Surrogate-model predictions

cubic LaZn(111) grown on cubic Co2MnSi(111) / surrogate r²SCAN+rVV10 / work of separation W_sep 3.41 J m-2